AlIn$_2$Sb$_3$ (No. 36), H$_{i}$ center; an ML model of the study of a defect (r2SCAN+rVV10, against HSE06's band edges) (remark: further charges may be stable); defect's formation energy in mid-gap, under the growth that favours it: 1.73 eV
Zn$_2$Si$_2$As$_3$P (No. 5), Li$_{Zn}$ center, at the chemical potential limit most favorable to the defect; ML-r2SCAN with HSE06 band edges (remark: further charges may be stable); formation energy with Fermi level in mid gap: 0.18 eV